ML-r2SCAN+U+rVV10 and HSE06 predicts that AgSi2F6 (No. 15) has an ion-clamped dielectric constant of 2.26.
ML-r²SCAN gives amorphous Co57Ni14B29 (at.%) (remark: a learned potential made the glass; the modulus is about 15% above a fully relaxed glass's) a Young's modulus (Y) of 188 GPa.
ML-r2SCAN+rVV10 with HSE06 band edges predicts that the Pt (111)/KCl (001) interface has a Schottky barrier to the conduction band of 3.73 eV.
ML-r2SCAN+rVV10 predicts that P63mc GaN(11-20) on Fm-3m SnTe(110), fit 2 (remark: this method failed a lab check) has a separation work of 0.78 J m⁻².
ML-r²SCAN predicts that Pt and Si on each other's sites in Nb4CoSiGePt (C2/m) (charge: 0) has a close anti-site pair energy of 1.32 eV.
ML-r²SCAN predicts that the Ba-Mg-Au compound BaMg9Au3 (No. 64) has a shear elastic modulus of 22.3 GPa.
ML-r2SCAN+rVV10 with HSE06 band edges gives the cubic NaF (100)/rhombohedral NdAlO3 (01-12) heterojunction (remark: 4f levels left out) a valence band step from NdAlO3 to NaF of -3.57 eV.
ML-HSE gives the point defect O_P in PtSi3P2 (No. 1) (remark: further charges may be stable) an ε(0/−1) − E_v of 0.86 eV.